ML-r2SCAN meta-GGA predicts that B2O5Ti [Amm2] has an electron band mass of 2.8 m0.
ML-r2SCAN meta-GGA predicts that B2CaN4Th [R32] has an electron band mass of 1.15 m0.
ML-r2SCAN+U+rVV10 predicts that Zn2CoBr6 [Ibam] has an electron band mass of 23.4 m0.
ML-r2SCAN+U gives Rh3Fe(VO4)4 [Pm] an electron band mass of 4.0 m0.
ML-r2SCAN, without spin-orbit coupling, over all directions predicts that Fe7O10Zn3 [Pmmn] has an electron band mass of 0.36 m0.
ML-r2SCAN+rVV10 gives Br6CsHTc [P21/c] an electron band mass of 12.3 m0.
ML-r2SCAN meta-GGA predicts that K3TiCoPd3Se7 [P42/m] has an electron band mass of 1.56 m0.
ML-r2SCAN meta-GGA gives O9Ta2V4 [C2/c] an electron band mass of 4.5 m0.
ML-r2SCAN meta-GGA gives Al3F18RuSc2 [P3] an electron band mass of 32 m0.
ML-r2SCAN meta-GGA gives NaO8RbRe2 [R-3m] an electron band mass of 6.1 m0.
ML-r2SCAN+rVV10 gives As4Sn2Sr3 [P21/c] an electron band mass of 0.51 m0.
ML-r2SCAN meta-GGA predicts that CoRhSi2V2 [Pm] has an electron band mass of 0.45 m0.
ML-r2SCAN+rVV10 predicts that C10H9BrO5 [P-1] has an electron band mass of 6.5 m0.
ML-r2SCAN meta-GGA gives MgO6TiW [P42nm] an electron band mass of 2.06 m0.
ML-r2SCAN+rVV10 predicts that C12H16BaN2O8 [Imm2] has an electron band mass of 7.4 m0.
ML-r2SCAN meta-GGA predicts that Br5I12NSr3Th4 [Pm] has an electron band mass of 8.1 m0.
ML-r2SCAN+U predicts that SnSrNiO4 [Imma] has an electron band mass of 0.36 m0.
ML-r2SCAN+rVV10 predicts that C4H7O3N [Cc] has an electron band mass of 5.4 m0.
ML-r2SCAN+rVV10 gives Zn2GaPN4 [P3] an electron band mass of 0.30 m0.
ML-r2SCAN+rVV10 predicts that Br6TlU [P-31m] has an electron band mass of 10.9 m0.
ML-r2SCAN meta-GGA gives Ca4P6O19 [P-1] an electron band mass of 0.56 m0.
ML-r2SCAN+U+rVV10 gives CuF8H14N2O4Pd2Si2 [P-1] an electron band mass of 21.3 m0.
ML-r2SCAN meta-GGA predicts that RbHfAsS [R3m] has an electron band mass of 0.47 m0.
ML-r2SCAN+rVV10 gives HfO10Si2Sr2Zr [P-3m1] an electron band mass of 1.07 m0.